Estimates, from a fitted model

Columns: ML-estimated band gap [eV]; ML-estimated Debye characteristic temperature [K]; ML-estimated heat conductivity [W/(m K)]; ML-estimated ΔH_f [eV per atom]; ML-estimated static dielectric constant
Cs2AgBiBr5.66F0.34 | 2.23, 138, 0.32, -1.30, 13.2
Ta2Te8I | 0.39, 145, 1.3, -0.27, 17.8
CdS0.8Te0.2 | 1.86, 197, 3.3, -0.71, 9.5
Co2BP3O12 | 3.49, 542, 4.4, -2.18, 6.4
Ba2AlGaTe5 | 1.33, 172, 0.69, -1.21, 13.1
Sn2SbS0.95Se1.05I3 | 1.56, 143, 0.46, -0.39, 37.7
KAg0.03Cu2.97S2 | 1.45, 255, 0.78, -0.60, 12.1
trigonal Sm2TeSe2 (No. 164) | 1.71, 207, 1.9, -2.00, 17.3
GdNbAg3SbO7 | 2.60, 270, 0.73, -1.89, 23.3
HfSBr2N2O | 2.64, 167, 2.0, -0.99, 7.3
Mg0.9Mn0.1Te | 3.11, 199, 2.5, -1.02, 9.4
Sm2RuO5 | 0.82, 404, 3.2, -2.88, 19.8
orthorhombic TbBTe3 (No. 33) | 0.94, 182, 1.2, -0.73, 15.1
Cu2PCl | 1.86, 242, 3.2, -0.38, 11.8
Al2HgSe3Te | 2.21, 205, 0.9, -0.75, 11.3
MgC(VO4)2 | 3.16, 447, 3.0, -2.30, 7.5